Estimates, from a fitted model

Columns: ML-estimated energy gap [eV]; ML-estimated Debye characteristic temperature [K]; ML-estimated compression modulus [GPa]; ML-estimated volume per atom [Å^3]; ML-estimated shear modulus μ [GPa]
Zn0.96Hg0.04In2Se4 [I-4], 1.79 210 38.1 27 20
Sc4Pb7S13, 1.23 230 55 24 31
ZnInPS, 2.12 310 70 23 32
Ge2TeSe0.25S0.75, 0.81 210 38.9 25 17
LiGa3Se5, 2.79 240 38.1 24 21
K2ZnSnTe4, 1.24 150 17.5 33 10
TlAlTe3, 0.97 140 21.6 33 11
Co0.17ZrSe1.96Li0.04, 0.47 240 57 23 28
GeBi4O8, 3.01 260 76 15.2 35
Sn2O, 0.73 210 44.2 21 20
AgLaSeO [P4/nmm], 2.34 250 73 19.8 35
CaPr0.04Ce1.96S4, 2.14 300 69 24 35
Ge0.92Sn0.08Se, 1.10 210 33.8 24 18
NaNdP2S6, 2.74 250 36.3 22 17
Ir0.9Sb0.84Se0.95S0.05, 1.01 300 145 19.6 78
InSb0.99O0.01 [F-43m], 0.17 200 47.6 34 21
CaTa2Sb2O11, 4.02 440 147 12.7 69
Eu2S3, 1.69 260 81 22 34
AsSBr3F6, 3.25 140 9.9 21 4.8
LiIn(GeO3)2, 4.51 460 103 11.9 50
RbCl0.05Br0.95, 7.03 140 14.3 40 6.6
ZnV2S6, 0.73 300 50.1 18.5 24
Na0.5Sn0.05Ge0.95Pb1.75S4, 2.03 190 31.9 25 16
MgSi0.8Sn0.2As2, 1.73 310 65 24 28
La0.3Ir0.7S4AgSi, 1.95 260 60 20 26
KCa2IO6, 3.63 410 79 14.5 40
AsSeBr, 2.02 150 17.0 27 10
Sn2SbS1.95Se0.05I3, 1.60 150 19.9 33 10
Zn0.1Mn2.9O4, 2.18 490 168 10.8 54
Rb4BeAs2, 1.46 150 16.3 38 6.8
CsNa2(IO3)3, 4.28 230 26.4 17.2 15
TbRu2O5, 0.06 450 191 11.6 73